# Values estimated by a neural network for known or invented materials (not simulated directly)

Q: What does ML-r2SCAN with HSE06 band edges give for Sc vacancy in CdSc2SiO6 in R3 (in the growth that favours it most) (remark: further charges may be stable)?
A: The formation energy with the Fermi level at midgap is 1.31 eV.

Task: estimate the ML-DFT-r2SCAN result for Sn$_{2}$AsRu$_{4}$RhS$_{4}$ in P6$_{3}$/mmc.
Answer: intrinsic resistivity at 300 K 104 uOhm cm